A fitted model's guesses (not calculations).

Mg2NiPdGa2 (space group Ibam) by ML-r²SCAN => plasma frequency 5.21 eV
orthorhombic TaNb2Ru3(012) surface (space group Pmma) by ML-r²SCAN => surface energy 2.55 J/m²
amorphous Ga68Sb32 oxide by ML-r²SCAN (remark: a learned potential made the glass) => static dielectric constant 12.5
Al0.0625Ga0.9375As0.5625Sb0.4375/In0.1875Al0.75Ga0.0625As0.6875Sb0.3125 heterojunction, coherently strained to (001)-oriented In0.5625Al0.4375As by ML-HSE06 with spin–orbit coupling (remark: this method failed a lab check) => hole barrier from the first layer into the second 0.40 eV
tetragonal Sc4Ti4C7 (space group I4/mmm) by ML-r²SCAN => shear modulus 126 GPa
monoclinic strontium metasilicate (SrSiO3) (space group C2/c), N dopant on an O site (N_O), in the growth that favours it most by ML-r2SCAN with HSE06 band edges (remark: further charges may be stable) => formation energy with Fermi level in mid gap 1.48 eV
orthorhombic Y4AlSe3 (space group Cmmm) by ML-r2SCAN, quasi-harmonic to first order => mean linear thermal expansion at 300 K by r2SCAN 11.1 10⁻⁶/K
Si(001)–YGa2 interface, with N segregated at the interface by ML-r2SCAN with HSE06 band edges (remark: this method failed a lab check) => electron barrier 0.24 eV